compound; space group; case; theory; formation energy [eV]
AgMgTlSe3; Cm; neutral Ag vacancy, Ag-rich; ML-r²SCAN+rVV10; 0.7